Cs<sub>2</sub>Ba<sub>9</sub>Zn<sub>6</sub>PtO<sub>17</sub> (space group P-1) (absolute temperature 300 K) was studied in ML-r2SCAN+rVV10, where its k<sub>L</sub> (no isotope scattering) equals 1.28 W/(m·K).

Within ML-r2SCAN+rVV10, BeZn<sub>3</sub>Si<sub>4</sub>O<sub>12</sub> (space group Ibca) is found to have a direction-averaged phonon thermal conductivity of the isotopically pure crystal at 300 K from the Boltzmann transport equation with r2SCAN of 5.1 W/(m·K).

Be<sub>2</sub>GeS<sub>4</sub> (space group I-4) was studied in ML-r2SCAN, where its direction-averaged phonon thermal conductivity of the isotopically pure crystal at 300 K from the Boltzmann transport equation with r2SCAN equals 25.3 W/(m·K).

Within ML-r2SCAN, ZnAlTaO<sub>5</sub> (space group Cc) is found to have a direction-averaged phonon thermal conductivity of the isotopically pure crystal at 300 K from the Boltzmann transport equation with r2SCAN of 5.1 W/(m·K).

Within ML-r2SCAN, Na<sub>4</sub>ZrMo<sub>4</sub>O<sub>16</sub> (space group I4<sub>1</sub>/a) is found to have a direction-averaged phonon thermal conductivity of the isotopically pure crystal at 300 K from the Boltzmann transport equation with r2SCAN of 1.13 W/(m·K).

Cs<sub>3</sub>AgH<sub>8</sub>F<sub>16</sub> (space group P2<sub>1</sub>2<sub>1</sub>2<sub>1</sub>) (absolute temperature 300 K) was studied in ML-r2SCAN, where its k<sub>L</sub> (no isotope scattering) equals 0.51 W/(m·K).

Co4Si3Ag8SnO16 (space group Pna21) (at 300 K) was studied in ML-r2SCAN+U, where its k<sub>L</sub> (no isotope scattering) equals 0.93 W/(m·K).

ZnGe<sub>8</sub>N<sub>10</sub> (space group R-3) (temperature: 300) was studied in ML-r2SCAN, where its direction-averaged phonon thermal conductivity of the isotopically pure crystal at 300 K from the Boltzmann transport equation with r2SCAN equals 27.9 W/(m·K).

BaY<sub>2</sub>NiO<sub>5</sub> (space group Immm) (absolute temperature 300 K) was studied in ML-r2SCAN+U, where its k<sub>L</sub> (no isotope scattering) equals 3.5 W/(m·K).

Within ML-r2SCAN, SnMo<sub>2</sub>O<sub>8</sub> (space group C2/c) is found to have a direction-averaged phonon thermal conductivity of the isotopically pure crystal at 300 K from the Boltzmann transport equation with r2SCAN of 5.1 W/(m·K).

Within ML-r2SCAN, Zn<sub>2</sub>GeSiP<sub>4</sub> (space group I-4) is found to have a direction-averaged phonon thermal conductivity of the isotopically pure crystal at 300 K from the Boltzmann transport equation with r2SCAN of 33 W/(m·K).

MgBeSn<sub>6</sub>As<sub>14</sub> (space group Pmn2<sub>1</sub>) (absolute temperature 300 K) was studied in ML-r2SCAN+rVV10, where its k<sub>L</sub> (no isotope scattering) equals 4.7 W/(m·K).

PdGeTe<sub>3</sub> (space group C2/m) was studied in ML-r2SCAN+rVV10, where its direction-averaged phonon thermal conductivity of the isotopically pure crystal at 300 K from the Boltzmann transport equation with r2SCAN equals 3.4 W/(m·K).

Within ML-r2SCAN+rVV10, Cd<sub>2</sub>HgSe<sub>3</sub> (space group Cc) (absolute temperature 300 K) is found to have a k<sub>L</sub> (no isotope scattering) of 0.70 W/(m·K).

Within ML-r2SCAN+rVV10, Hg<sub>2</sub>ZnTe<sub>3</sub> (space group Cc) (absolute temperature 300 K) is found to have a k<sub>L</sub> (no isotope scattering) of 0.61 W/(m·K).

Within ML-r2SCAN, Ba2Zr7O16 (space group R-3) (temperature: 300) is found to have a direction-averaged phonon thermal conductivity of the isotopically pure crystal at 300 K from the Boltzmann transport equation with r2SCAN of 5.2 W/(m·K).

LiInSi<sub>3</sub>Ge (space group P-3m1) (temperature: 300) was studied in ML-r2SCAN+rVV10, where its direction-averaged phonon thermal conductivity of the isotopically pure crystal at 300 K from the Boltzmann transport equation with r2SCAN equals 7.5 W/(m·K).

Within ML-r2SCAN+U, RbCrV<sub>2</sub>O<sub>7</sub> (space group Cmmm) (absolute temperature 300 K) is found to have a k<sub>L</sub> (no isotope scattering) of 4.5 W/(m·K).

Within ML-r2SCAN+rVV10, K<sub>2</sub>Al<sub>2</sub>ZnSe<sub>4</sub>S<sub>2</sub> (space group P2) (absolute temperature 300 K) is found to have a k<sub>L</sub> (no isotope scattering) of 0.82 W/(m·K).

Within ML-r2SCAN+rVV10, Ag<sub>6</sub>HfTaTe<sub>7</sub>I (space group Cm) is found to have a direction-averaged phonon thermal conductivity of the isotopically pure crystal at 300 K from the Boltzmann transport equation with r2SCAN of 0.57 W/(m·K).

Within ML-r2SCAN+rVV10, Li<sub>3</sub>USn<sub>2</sub>S<sub>6</sub> (space group P-62c) (absolute temperature 300 K) is found to have a k<sub>L</sub> (no isotope scattering) of 1.27 W/(m·K).

Within ML-r2SCAN+rVV10, Cd<sub>5</sub>SeTe<sub>4</sub> (space group I-4) (temperature: 300) is found to have a direction-averaged phonon thermal conductivity of the isotopically pure crystal at 300 K from the Boltzmann transport equation with r2SCAN of 3.8 W/(m·K).

Within ML-r2SCAN, Na4ZrGe2S6 (space group C2) is found to have a direction-averaged phonon thermal conductivity of the isotopically pure crystal at 300 K from the Boltzmann transport equation with r2SCAN of 1.10 W/(m·K).

Within ML-r2SCAN+rVV10, CsTmZrSe<sub>4</sub> (space group P-1) is found to have a direction-averaged phonon thermal conductivity of the isotopically pure crystal at 300 K from the Boltzmann transport equation with r2SCAN of 1.22 W/(m·K).

Within ML-r2SCAN+rVV10, LiZr<sub>2</sub>N<sub>3</sub> (space group Immm) (temperature: 300) is found to have a direction-averaged phonon thermal conductivity of the isotopically pure crystal at 300 K from the Boltzmann transport equation with r2SCAN of 10.7 W/(m·K).

Within ML-r2SCAN, NbVBi<sub>2</sub>O<sub>8</sub> (space group P2<sub>1</sub>/m) (absolute temperature 300 K) is found to have a k<sub>L</sub> (no isotope scattering) of 1.53 W/(m·K).

Within ML-r2SCAN, Rb2AcNpO6 (space group Fm-3m) (at 300 K) is found to have a k<sub>L</sub> (no isotope scattering) of 3.6 W/(m·K).

Ba<sub>2</sub>OCl<sub>2</sub> (space group P-3m1) was studied in ML-r2SCAN+rVV10, where its direction-averaged phonon thermal conductivity of the isotopically pure crystal at 300 K from the Boltzmann transport equation with r2SCAN equals 2.55 W/(m·K).

Rb<sub>2</sub>P<sub>2</sub>SeO<sub>3</sub> (space group Pccn) was studied in ML-r2SCAN, where its direction-averaged phonon thermal conductivity of the isotopically pure crystal at 300 K from the Boltzmann transport equation with r2SCAN equals 0.67 W/(m·K).

Na<sub>6</sub>ZrO<sub>5</sub> (space group I4mm) was studied in ML-r2SCAN, where its direction-averaged phonon thermal conductivity of the isotopically pure crystal at 300 K from the Boltzmann transport equation with r2SCAN equals 3.2 W/(m·K).

RbAgHgTe<sub>2</sub> (space group Pnma) (temperature: 300) was studied in ML-r2SCAN+rVV10, where its direction-averaged phonon thermal conductivity of the isotopically pure crystal at 300 K from the Boltzmann transport equation with r2SCAN equals 0.269 W/(m·K).

Within ML-r2SCAN, SrYScTe<sub>4</sub> (space group Pnma) is found to have a direction-averaged phonon thermal conductivity of the isotopically pure crystal at 300 K from the Boltzmann transport equation with r2SCAN of 1.45 W/(m·K).